Source of all values: a machine-learned model estimating the named method's output, not calculations or measurements. Some random noise has been added.

The predicted neutral binding energy (referenced to the two isolated neutral defects, positive if pairing is favoured) for the nearest-neighbour pair of W on the Si sublattice and Pt occupying one Si site in silicon, using surrogate HSE06, is 1.07 eV.
Surrogate r2SCAN puts the work of separation (relaxed, with the impurity staying on whichever surface gives the lower energy) for Tl(0001) bonded to B-ended TaB2(0001) (aluminium diboride structure) with a sheet density of 1.3e15 F atoms per cm² in between (remark: not checked against measurements) at 0.0 J/m2.
In the case of Cu(111) deposited over B impurities at 1.4e15 cm⁻² on β-YF3-type YF3(010) (remark: this method failed a lab check: a work of adhesion's change between two substrates), the relaxed separation work (lower of the values for leaving the impurity on the film or on the substrate) from surrogate r2SCAN+rVV10 is 0.2 J/m².
The surrogate HSE06 result for the defect-defect binding energy of a vacancy left by a missing Cu atom in the first coordination shell of one As atom in place of a host Cu atom in Cu2O (Pn-3m) (remark: all defects neutral) is 2.07 eV.
We consider Li occupying one Ge site and interstitial Nb side by side in SiGe, ordered as zinc blende (the real alloy is random), for which the surrogate HSE06 neutral-pair binding energy (positive when the pair is more stable than its separate neutral parts) is 2.4 eV.
Modelling the 1NN complex of As at a site normally held by Sb with Hf at a site normally held by Ga in GaSb with surrogate HSE06, one finds that the complex binding energy (sum of the two neutral formation energies minus that of the neutral pair) is about 0.5 eV.
The interstitial trapping energy obtained with surrogate HSE06 for the dopant-decorated vacancy P4V in germanium with a single Fe interstitial attached (remark: all defects neutral) is 3.9 eV.
Based on surrogate r2SCAN, the segregation energy (minimum dopant energy over interface sites minus its energy within the semiconductor) for Sn on the Si sublattice at an interface site in the Pb/Si(001) stack (remark: an idealized interface) is estimated at about -0.8 eV.
For reference, the surrogate HSE06 binding energy for a defect pair in monolayer MoTe2 with the Pd adatom next to the Ti_Te substitutional defect (remark: all defects neutral) is about 1.9 eV.
Note that the surrogate r2SCAN relaxed separation work for Mo(110) on Nb2O5(111) (B-type pentoxide structure) with O at 3.0 atoms per nm² where the two meet (remark: not checked against measurements) is 0.9 J/m2.
Surrogate HSE06 interstitial trapping energy (energy before capture minus energy after, neutral charge states throughout) for one Ti atom in an interstitial position trapped by the vacancy-dopant cluster P2V in Si (Fd-3m): 2.9 eV.
The surrogate r2SCAN+rVV10 result for the interfacial work of separation of La2O3(0001) (A-type sesquioxide structure) coated with Bi(0001), with 1.0e15 atoms/cm² of H at the boundary (remark: this method failed a lab check: a work of adhesion's change between two substrates) is 0.2 J/m2.
At the surrogate HSE06 level, the complex binding energy (sum of the two neutral formation energies minus that of the neutral pair) for a complex of the Ca-on-Ga substitution and C at a site normally held by N at nearest-neighbour separation in GaN (P63mc) is 0.4 eV.
Based on surrogate r2SCAN, the energy of segregation (dopant at the optimal interface site minus dopant in the semiconductor) for the C interstitial at the interface that SiGe(001) forms with VP4 (remark: an idealized interface) is estimated at about -2.4 eV.
For substitutional Sb on the Ce site directly beside an extra vanadium atom between lattice sites in fluorite CeO2, surrogate HSE06 gives the pairing energy (isolated neutral defects minus neutral pair, positive if bound) as 2.5 eV.
